Y2ZrIr3 [P63/mmc, #194] by ML-DFT-r2SCAN -> average interband dielectric loss factor ε″ over the 800–2500 nm band 36.7
Cu4Ge3Hf [P21/m, #11] by ML-DFT-r2SCAN -> average interband dielectric loss factor ε″ over the 800–2500 nm band 46.9
CuNi3B6Pt4Rh [Cmmm] by ML-DFT-r2SCAN -> average interband dielectric loss factor ε″ over the 800–2500 nm band 31.5
Mn5AlV12Ni2Ge2 [Pm-3] by ML-DFT-r2SCAN -> average interband dielectric loss factor ε″ over the 800–2500 nm band 53.0
W8BAs2 [P4/nnc] by ML-DFT-r2SCAN -> average interband dielectric loss factor ε″ over the 800–2500 nm band 46.2
YNi2PtB [P4/mmm, #123] by ML-DFT-r2SCAN -> average interband dielectric loss factor ε″ over the 800–2500 nm band 32.5
Y4NiGa12 [Im-3m, #229] by ML-DFT-r2SCAN -> average interband dielectric loss factor ε″ over the 800–2500 nm band 60.6
Ca3Rh7In2 [R-3m, #166] by ML-DFT-r2SCAN -> average interband dielectric loss factor ε″ over the 800–2500 nm band 60.0
Sr2PdCu [R3m] by ML-r2SCAN+rVV10 -> average interband dielectric loss factor ε″ over the 800–2500 nm band 16.1
LaAuSi2 [P21/m, #11] by ML-DFT-r2SCAN -> average interband dielectric loss factor ε″ over the 800–2500 nm band 35.3
PdPt2Al9 [I41/amd, #141] by ML-DFT-r2SCAN -> average interband dielectric loss factor ε″ over the 800–2500 nm band 53.1
Zn4NiPd3 [Pm, #6] by ML-DFT-r2SCAN -> average interband dielectric loss factor ε″ over the 800–2500 nm band 29.3